Properties predicted by machine learning for known or invented materials (not calculations).

| Compound | Theory | Interfacial energy per unit area (γ_int) [J/m2] |
|---|---|---|
| TiGa₃/GaAs(100) interface | ML-DFT-r2SCAN | 0.98 |
| YCo3 on Si(110) | ML-DFT-r2SCAN | 0.01 |
| YPt₂/diamond(111) interface | ML-DFT-r2SCAN | 3.65 |
| BaGe₆/Ge(110) interface | ML-DFT-r2SCAN | 0.30 |
| Zr₂Pd/SiGe(100) interface | ML-DFT-r2SCAN | -0.52 |
| RhPb/ZnS(110) interface | ML-DFT-r2SCAN | 0.77 |
| TiZn₂/Ge(100) interface | ML-DFT-r2SCAN | 0.60 |
| Sm on CdZnTe2(110) | ML-DFT-r2SCAN | -2.28 |